{"formula": "Mg2In3RhS8", "sg": "R-3m", "xc": "ML-r²SCAN", "in-plane (ab) hole effective mass [m_0]": 1.83}